Estimates for ideal, clean interfaces

We ran ML-r²SCAN+rVV10 on P63mc CdS(0001)B on F-43m ZnTe(111)B and found that its work of separation is 0.6 J/m².

We ran ML-r²SCAN+rVV10 on a monoclinic MoO2(10-1)/orthorhombic AlGaN2(100) [wurtzite (11-20)] stack (remark: this method failed a lab check: work of separation) and found that its work of separation is 1.7 J/m².

When a film of Ru(0001) on S-terminated Ti2SC(0001) is calculated with ML-r²SCAN+rVV10 (remark: this method has passed no lab check, and failed one on pairs that react), the work of separation is 2.5 J/m².

When a rhombohedral Bi(01-12)/hexagonal YCu5(11-21) stack is calculated with ML-r²SCAN+rVV10, the work of separation is 2 J/m².

We ran ML-r²SCAN+rVV10 on a cubic Co2MnSi(111)/bcc Ta(111) stack and found that its work of separation is 4.9 J/m².

When an orthorhombic Ir2Si(010)/tetragonal SrMoO4(001) stack is calculated with ML-r²SCAN+rVV10 (remark: this method failed a lab check: work of separation), the work of separation is 0.7 J/m².

When Pb(111) on N-ended TaN(11−21) (ε-TaN structure) is calculated with ML-r²SCAN+rVV10 (remark: this method has passed no lab check, and failed one on pairs that react), the work of separation is 1.3 J/m².

We ran ML-r²SCAN+rVV10 on a hexagonal PdTe(10-10)/cubic PtAl(100) stack and found that its work of separation is 1.3 J/m².